Surrogate-model predictions

| compound | theory | remark | interface separation energy [J/m^2] |
|---|---|---|---|
| Ir(111) on Mo-ended SrMoO3(001) (cubic perovskite structure) | ML-estimated r2SCAN+rVV10 | this method has passed no lab check, and failed one on pairs that react | 2.8 |